Estimated by a model fitted to DFT

HfO2 (Pca21), Ru migration by the interstitial mechanism, polar orthorhombic, charge +1 / ML-predicted r²SCAN / migration barrier: 2.5 eV